Values estimated by a neural network for known or invented materials (not simulated directly).

Within ML-r²SCAN shifted to the HSE06 gap, LiRhTiO4 (Imma) is found to have a 589 nm birefringence of 0.18. the La-Ni-Rh compound La₂Ni₂Rh (Immm, No. 71) was studied in ML-r2SCAN meta-GGA (remark: probably metallic, and in good metals electrons carry most of the heat), where its minimum lattice thermal conductivity equals 0.48 W/mK. Within ML-r2SCAN meta-GGA, the Ta-Ir-Pt-Rh compound Ta₄IrPt₂Rh (P4/mmm, No. 123) is found to have a formation energy E_f calculated with spin–orbit coupling (SOC) of -0.6 eV/atom. Within ML-r²SCAN+rVV10, the Ca-Ti-In-Ni compound CaTiInNi (I4/m, No. 87) is found to have a C44 of 41 GPa. a Pt₃Ge(101)/WSi₂(110) stack was studied in ML-r²SCAN+rVV10, where its interfacial contact potential equals 1.1 eV. Within ML-r2SCAN meta-GGA, CrFe₂Sb (Fm-3m, No. 225) is found to have a relative change in magnetic moment per unit volumetric strain, (dM/M)/(dV/V) of 1.1. Within ML-r2SCAN meta-GGA, cesium potassium calcium fluoride (Cs₂KCa₂F₇) (I4/mmm, No. 139) is found to have an ab-plane effective electron mass of 0.5 m₀. A substitutional magnesium impurity at the indium site in ordered InAs₀.₇₅P₀.₂₅ (Pmm2, No. 25) was studied in ML-DD-RSH-CAM (remark: further charges may be stable), where its acceptor level (0/1-) below Ec equals 0.6 eV. the Sr-Mg-Al compound SrMgAl₄ (P6/mmm, No. 191) was studied in ML-r2SCAN meta-GGA, where its minimum unscreened ħω_p over polarizations equals 4.5 eV. the Ba-Mg-Ni-Ga compound BaMgNiGa₂ (P4/mmm, No. 123) was studied in ML-r2SCAN meta-GGA, where its solar absorptance of an opaque sample equals 47 %. Within ML-r²SCAN+rVV10, barium calcium selenide (Ba₂CaSe₃) (P-3m1, No. 164) (T/K = 300) is found to have a 4ph percentage of the scattering rate of heat-carrying modes of 10. CaMg₃Mo₆O₂₄Ra₂ (P2₁, No. 4) was studied in ML-r²SCAN shifted to the HSE06 gap, where its refractive index at 589 nm equals 1.9.